Machine-learning estimates, not calculations

At the ML-HSE06 hybrid DFT level, the Ni-Be pair (Ni<sub>i</sub>–Be<sub>i</sub>) in diamond cubic silicon [Fd-3m] shows a binding energy (positive if they attract) (Be_i(0) + Ni_i(0) → Be_i–Ni_i(0)) of 0.41 eV.
At the estimated HSE06 hybrid DFT level, the W-W pair (W<sub>Ga</sub>–W<sub>Ga</sub>) in wurtzite gallium nitride shows a binding energy (positive if they attract) (W_Ga(+2) + W_Ga(+3) → W_Ga–W_Ga(+5)) of -2.36 eV.
According to estimated HSE06 hybrid DFT, Lu on Sc's site next to a vacancy of O in cubic Sc2O3 [Ia-3] has a binding energy (positive if they attract) (Lu_Sc(0) + v_O(0) → Lu_Sc–v_O(0)) of -0.01 eV.
At the ML-predicted HSE06 hybrid DFT level, the Te-Br pair (Te<sub>O</sub>–Br<sub>O</sub>) in zircon (ZrSiO<sub>4</sub>) shows a binding energy (positive if they attract) (between neutral defects) of 0.65 eV.
According to ML-HSE06 hybrid DFT, the Zr-Se pair (Zr<sub>Al</sub>–Se<sub>N</sub>) in wurtzite aluminum nitride (remark: shallow levels aren't counted) has a transition level above valence band (0/-1) of 5.41 eV.
At the ML-predicted HSE06 hybrid DFT level, the Si-Li pair (Si<sub>Hf</sub>–Li<sub>Hf</sub>) in polar orthorhombic hafnium oxide [Pca2<sub>1</sub>] shows a binding energy (positive if they attract) (Li_Hf(-1) + Si_Hf(0) → Li_Hf–Si_Hf(-1)) of 1.3 eV.
At the surrogate r2SCAN meta-GGA level, interstitial Ge (Ge<sub>i</sub>) diffusion in zircon-type hafnium silicate [I4<sub>1</sub>/amd] (charge state -2) shows a migration barrier of 0.82 eV.
According to ML-estimated HSE06 hybrid DFT, the F-C pair (F<sub>i</sub>–C<sub>N</sub>) in c-boron nitride has a binding energy (positive if they attract) (C_N(-1) + F_i(+1) → C_N–F_i(0)) of 2.79 eV.
At the ML-predicted r2SCAN meta-GGA level, diffusion of the C<sub>O</sub>-Vac<sub>O</sub> complex in θ-alumina [C2/m] (charge state +2) shows a migration barrier of 2.74 eV.
At the ML-predicted HSE06 hybrid DFT level, Ta on In's site next to interstitial F in bixbyite In2O3 [Ia-3] shows a binding energy (positive if they attract) (between neutral defects) of 2.61 eV.
According to ML-HSE06 hybrid DFT, the In-Be pair (In<sub>Mo</sub>–Be<sub>Mo</sub>) in 2H-molybdenum disulfide has a binding energy (positive if they attract) (Be_Mo(0) + In_Mo(-1) → Be_Mo–In_Mo(-1)) of 0.71 eV.
At the ML-predicted HSE06 hybrid DFT level, the N-Cu pair (N<sub>i</sub>–Cu<sub>i</sub>) in zinc-blende Si<sub>0.5</sub>Ge<sub>0.5</sub> (ordered alloy phase) shows a binding energy (positive if they attract) (Cu_i(+1) + N_i(-1) → Cu_i–N_i(0)) of 1.06 eV.
According to ML-predicted HSE06 hybrid DFT, the Si-C pair (Si<sub>Sn</sub>–C<sub>O</sub>) in rutile tin dioxide [P4<sub>2</sub>/mnm] (remark: shallow levels aren't counted) has a transition level above valence band (+4/+2) of 1.67 eV.
At the surrogate HSE06 hybrid DFT level, the K-H pair (K<sub>i</sub>–H<sub>i</sub>) in zinc-blende ZnTe shows a binding energy (positive if they attract) (H_i(-1) + K_i(+1) → H_i–K_i(0)) of 0.63 eV.
At the ML-HSE06 hybrid DFT level, As on O's site next to In on Ga's site in beta-Ga2O3 [C2/m] (remark: shallow levels aren't counted) shows a transition level above valence band (+1/0) of 2.4 eV.
At the estimated HSE06 hybrid DFT level, Ga on C's site next to Ti on Si's site in 4H-SiC [P63mc] shows a binding energy (positive if they attract) (Fermi level at the valence band's top) of 0.76 eV.
According to surrogate r2SCAN meta-GGA, diffusion of the Ni<sub>C</sub>-Vac<sub>C</sub> complex in diamond-cubic carbon [Fd-3m] (charge state 0) has a migration barrier of 7.66 eV.
According to surrogate r2SCAN meta-GGA, interstitial P (P<sub>i</sub>) diffusion in rhombohedral yttrium oxyfluoride [R-3m] (charge state +1) has a migration barrier of 1.29 eV.
According to surrogate HSE06 hybrid DFT, the Zr-Ga pair (Zr<sub>Cu</sub>–Ga<sub>Cu</sub>) in cuprite (cuprous oxide) has a binding energy (positive if they attract) (Ga_Cu(0) + Zr_Cu(+1) → Ga_Cu–Zr_Cu(+1)) of 0.26 eV.
At the estimated HSE06 hybrid DFT level, the Fe-Be pair (Fe<sub>i</sub>–Be<sub>i</sub>) in anatase (titanium dioxide) (remark: shallow levels aren't counted) shows a transition level below conduction band (+4/+3) of 1.4 eV.
According to ML-HSE06 hybrid DFT, the Cr-vacancy pair (Cr<sub>i</sub>–Vac<sub>Ca</sub>) in alpha-calcium fluoride has a binding energy (positive if they attract) (v_Ca(-2) + Cr_i(+1) → v_Ca–Cr_i(-1)) of 1.89 eV.
According to surrogate HSE06 hybrid DFT, the Cr-Re pair (Cr<sub>i</sub>–Re<sub>Zr</sub>) in monoclinic ordered Hf<sub>0.5</sub>Zr<sub>0.5</sub>O<sub>2</sub> [Pc] (ordered alloy phase) has a binding energy (positive if they attract) (Re_Zr(-1) + Cr_i(-1) → Re_Zr–Cr_i(-2)) of 1.14 eV.
According to ML-predicted HSE06 hybrid DFT, the Mn-Si pair (Mn<sub>i</sub>–Si<sub>La</sub>) in hexagonal lanthanum oxide (remark: shallow levels aren't counted) has a transition level above valence band (+3/+2) of 2.57 eV.
According to surrogate HSE06 hybrid DFT, the Ga-As pair (Ga<sub>Si</sub>–As<sub>O</sub>) in low quartz (silica) (remark: shallow levels aren't counted) has a transition level above valence band (+4/+2) of 0.73 eV.